Q: What does ML-r2SCAN with HSE06's shift give for amorphous Sb36Ge5Se59 (remark: a learned potential made the glass; this method failed a lab check)?
A: The predicted Tauc gap is 1.38 eV.

Q: What does ML-r2SCAN with HSE06's shift give for melt-quenched amorphous silicon zirconium tin oxide (Zr/(Si+Zr+Sn) = 0.31, Sn/(Si+Zr+Sn) = 0.29) (remark: a learned potential made the glass; this method failed a lab check)?
A: The predicted Tauc gap is 4.58 eV.

Q: What does ML-r2SCAN with HSE06's shift give for amorphous La61Y17Ti12Nb10 oxide (remark: a learned potential made the glass; this method failed a lab check)?
A: The predicted Tauc gap is 4.63 eV.

Q: What does ML-r2SCAN with HSE06's shift give for melt-quenched amorphous Pb–In–As–Te (40 at.% Pb, 5 at.% In, 19 at.% As and 36 at.% Te) (remark: a learned potential made the glass; this method failed a lab check)?
A: The predicted Tauc gap is 0.73 eV.

Q: What does ML-r2SCAN with HSE06's shift give for melt-quenched amorphous La0.5Ba0.29Zr0.21Ox (remark: a learned potential made the glass; this method failed a lab check)?
A: The predicted Tauc gap is 4.84 eV.

Q: What does ML-r2SCAN with HSE06's shift give for melt-quenched amorphous Ta0.54Zn0.34Al0.12Ox (remark: a learned potential made the glass; this method failed a lab check)?
A: The predicted Tauc gap is 4.77 eV.

Q: What does ML-r2SCAN with HSE06's shift give for melt-quenched amorphous Si-B-Mg-O-N (cation ratio Si:B:Mg = 54:35:11, N/(N+O) = 0.46) (remark: a learned potential made the glass; this method failed a lab check)?
A: The predicted Tauc gap is 5.16 eV.

Task: estimate the ML-r2SCAN with HSE06's shift result for melt-quenched amorphous Si–As–Te–Se (26 at.% Si, 37 at.% As, 25 at.% Te and 12 at.% Se) (remark: a learned potential made the glass; this method failed a lab check).
Answer: predicted Tauc gap 1.16 eV